{"formula": "P212121 GeF2(100) on an Immm LiC(011) substrate, fit 4", "xc": "ML-r²SCAN+rVV10", "remark": "this method failed a lab check", "work of separation [J/m²]": 0.5}
{"formula": "Sr2Ge4Bi3Pd4", "sg": "R-3m", "xc": "ML-r²SCAN+rVV10", "formation energy [eV/atom]": -0.5}